# Output of a DFT surrogate

- triclinic C14H13NO3S (P-1): ML-r2SCAN+rVV10 formation energy -0.16 eV atom⁻¹
- AlxGa1−xN (x = 0.4375)/In0.0625Al0.1875Ga0.75N heterostructure on AlN(10−10): ML-HSE06+SOC (remark: this method failed a lab check) valence band offset (Al0.4375Ga0.5625N relative to In0.0625Al0.1875Ga0.75N) -0.37 eV
- W7MoSe16 (P-6m2), Er on W's site: ML-r2SCAN+rVV10 with HSE06 band edges (remark: further charges may be stable; 4f levels left out) ε(-/0) − Ev 0.26 eV
- monoclinic Sr10Zn4Fe8Ni2Pt (Cm): ML-r2SCAN formation energy 0.01 eV atom⁻¹
- orthorhombic Sn4Hg4Sb3As2P3 (F222), vacant P site: ML-r2SCAN with HSE06 band edges (remark: further charges may be stable) ε(-/0) − Ev 0.03 eV
- orthorhombic Be3Al2Sb4 (Pnma): ML-HSEsol static dielectric constant κ 18.6
- tetragonal Cr2Si (101) surface (I4/mcm): ML-r2SCAN surface energy γ 1.80 J/m2
- tetragonal Bi2O2Se(112)/tetragonal ZnP2(001) interface: ML-r2SCAN+rVV10 with HSE06 band edges valence band offset (Bi2O2Se relative to ZnP2) -0.42 eV
- monoclinic LiCaB5O9 (P21/c): ML-r2SCAN B0 68 GPa
- Mg3Zn2In2 (C2/m): ML-r2SCAN intraband plasma frequency 7.18 eV
- Ca4AlGe3 (Pmm2), neutral Ge vacancy, Ge-rich: ML-r2SCAN defect formation enthalpy ΔHf 2.12 eV
- amorphous Al0.88Ge0.12O1.56: ML-r2SCAN (remark: a learned potential made the glass) static dielectric constant 8.8
- tetragonal Ta3As2 (P4/mbm), single As ↔ Ta site swap, charge: 0: ML-r2SCAN defect formation energy E_form of a closely spaced antisite pair 4.01 eV
- cubic Mg(NO3)2 (magnesium nitrate) (Pa-3): ML-r2SCAN high-frequency dielectric constant 2.34
- monoclinic LaTmS3 (P21/m), temperature: 300: ML-r2SCAN r2SCAN-BTE orientationally averaged lattice thermal conductivity at room temperature in the isotopically pure limit 3.04 W m⁻¹ K⁻¹
- hexagonal Hf(0001)/monoclinic SrGa4O7(100) Schottky contact: ML-r2SCAN+rVV10 with HSE06 band edges (remark: this method failed a lab check) Ec − EF at the interface 0.28 eV